Surrogate-model predictions

α-quartz SiO2, complex of a Cd_Si substitution and a C_i interstitial; ML-estimated HSE06 (remark: shallow levels aren't counted); depth of the -1/-2 level below the CBM 1.67 eV
hexagonal La2O3, C_La-S_O pair; ML-estimated HSE06 (remark: shallow levels aren't counted); +1/-1 transition level relative to the CBM (downward) 1.28 eV
cubic diamond (C), Ti at a C site beside As substituting for C; ML-predicted HSE06 (remark: shallow levels aren't counted); +1/0 transition level relative to the CBM (downward) 2.53 eV